These calculated values have been blurred a little, so none is exact.

Modelling a TiAl/H-terminated diamond(110) stack (remark: this method failed its lab check) with approximate r²SCAN with HSE06 band edges, one finds that the n-type barrier height is about 4.90 eV.
For a Cu(100) contact to SnS monolayer (remark: this method failed a lab check: a barrier's change between two contacts, against spectra), the n-type barrier height at the approximate r²SCAN+rVV10 with HSE06 band edges level of theory is 0.80 eV.
In this work, the n-type barrier height for Cu(111) on orthorhombic perovskite-structured SrHfO3(001) at the approximate r²SCAN+rVV10 with HSE06 band edges level is about 2.06 eV.
Based on approximate r²SCAN with HSE06 band edges, the n-type barrier height for a NbZn3/AlN(000-1) stack (remark: this method failed its lab check) is estimated at about 2.9 eV.
If you need the n-type barrier height for a VSe2 contact to MoS2 monolayer (remark: this method failed a lab check: a barrier's change between two contacts, against spectra), approximate r²SCAN+rVV10 with HSE06 band edges gives 1.5 eV.
Question: For a tetragonal CuAl2(110)/trigonal CaCd2Sb2(0001) Schottky contact (remark: this method failed a lab check: a barrier's change between two metals on one substrate), what is the n-type barrier height in approximate r²SCAN+rVV10 with HSE06 band edges? Answer: about 0.51 eV.
The short answer is that the approximate r²SCAN+rVV10 with HSE06 band edges n-type barrier height for P4/nmm HfSiS(001) on C2/m Al2O3(100) (remark: this method failed a lab check: a barrier's change between two metals on one substrate) is about 3.73 eV.
Within approximate r²SCAN with HSE06 band edges, the n-type barrier height for Ni2Si on Si(110), with segregated Al (remark: this method failed its lab check) comes to about 0.2 eV.
Based on approximate r²SCAN+rVV10 with HSE06 band edges, the n-type barrier height for P63/mmc Zr(0001) on P42/ncm AuBr(001) (remark: this method failed a lab check: a barrier's change between two metals on one substrate) is estimated at 2.03 eV.
For an InBi/AlGaAs2(001) stack (remark: this method failed its lab check), the n-type barrier height at the approximate r²SCAN with HSE06 band edges level of theory is 1.13 eV.
For a NbPt2/GaP(100) stack (remark: this method failed its lab check), the n-type barrier height expected from approximate r²SCAN with HSE06 band edges is about 1.51 eV.
For a monoclinic Nb2Se(100)/cubic CuI(110) Schottky contact (remark: this method failed a lab check: a barrier's change between two metals on one substrate), the n-type barrier height expected from approximate r²SCAN+rVV10 with HSE06 band edges is about 1.96 eV.
System: a 1T-PdTe2(0001)/trigonal HfS2(0001) Schottky contact (remark: this method failed a lab check: a barrier's change between two metals on one substrate); functional: approximate r²SCAN+rVV10 with HSE06 band edges; n-type barrier height: about 0.16 eV.
If you need the n-type barrier height for Ir on AlN(10-10) (remark: this method failed its lab check), approximate r²SCAN with HSE06 band edges gives 3.6 eV.
This section concerns I4/mmm NbGa3(001) on R-3m Bi2Te3(0001) (remark: this method failed a lab check: a barrier's change between two metals on one substrate), whose n-type barrier height in approximate r²SCAN+rVV10 with HSE06 band edges is -1.0 eV.
The approximate r²SCAN+rVV10 with HSE06 band edges functional places the n-type barrier height for Nb(110) on fluorite-structured SrF2(110) at about 2.94 eV.
